Estimates for ideal, clean interfaces

Within surrogate r2SCAN+rVV10, Pmn21 Cu2MgSiS4(010) on I41/amd GdVO4(100) is found to have a separation work of 0.8 J m⁻².

orthorhombic Nb2C(011) deposited on oP10-CrB4(100) was studied in surrogate r2SCAN+rVV10, where its separation work equals 4.5 J m⁻².